Estimated by a model fitted to DFT

Within ML-estimated r2SCAN+rVV10, MoP2(010) on a NaF(100) substrate (remark: this method failed a lab check: work of separation) is found to have a work of separation W_sep of 0.24 J/m2.

Within ML-estimated r2SCAN+rVV10, CaS(100) on an AgScO2(01-12) substrate is found to have a work of separation W_sep of 0.69 J/m2.

Within ML-estimated r2SCAN+rVV10, Zr5Si3(0001) on an AgCuS(001) substrate (remark: this method failed a lab check: work of separation) is found to have a work of separation W_sep of 3.33 J/m2.

Within ML-estimated r2SCAN+rVV10, Mg(0001) on a WO3(010) (monoclinic tungsten trioxide type) substrate (remark: this method failed a lab check: a work of adhesion's change between two substrates) is found to have a work of separation W_sep of 1.92 J/m2.